Machine-learning estimates, not calculations

{"formula": "monoclinic Pt6Si5(001) grown on orthorhombic Ni2Si(100)", "xc": "ML-r2SCAN+rVV10", "work of separation [J/m²]": 3.4}
{"formula": "cubic HfIr3(111) grown on trigonal Sb2Te(0001)", "xc": "ML-r2SCAN+rVV10", "work of separation [J/m²]": 2.1}
{"formula": "P-3m1 Sc2C(0001) on R-3m Sr2NBr(0001)", "xc": "ML-r2SCAN+rVV10", "remark": "this method failed a lab check: work of separation", "work of separation [J/m²]": 1}
{"formula": "hexagonal Pd2Si(11-21) grown on tetragonal AgGaTe2(110)", "xc": "ML-r2SCAN+rVV10", "remark": "this method failed a lab check: work of separation", "work of separation [J/m²]": 1.1}
{"formula": "P3121 Te(10-10) on Cmcm SnSe(010)", "xc": "ML-r2SCAN+rVV10", "work of separation [J/m²]": 0.3}
{"formula": "cubic CdS(111)A grown on rhombohedral Ga2O3(0001)", "xc": "ML-r2SCAN+rVV10", "work of separation [J/m²]": 0.6}
{"formula": "Fm-3m TbAs(100) on I-42m V3S(110)", "xc": "ML-r2SCAN+rVV10", "work of separation [J/m²]": 1.9}
{"formula": "I4/mmm Ba2SnO4(001) on R-3m KTbS2(10-14)", "xc": "ML-r2SCAN+rVV10", "work of separation [J/m²]": 1}
{"formula": "cubic LaMg(110) grown on cubic Ti3AlN(111)", "xc": "ML-r2SCAN+rVV10", "work of separation [J/m²]": 2.4}
{"formula": "tetragonal Gd2BiO2(101) grown on TiSi2(111) (Fddd)", "xc": "ML-r2SCAN+rVV10", "work of separation [J/m²]": 1.2}
{"formula": "orthorhombic PdSi(011) grown on hexagonal NbAu2(10-10)", "xc": "ML-r2SCAN+rVV10", "work of separation [J/m²]": 3.5}
{"formula": "cubic KCl(100) grown on orthorhombic YCuS2(100)", "xc": "ML-r2SCAN+rVV10", "work of separation [J/m²]": 0.3}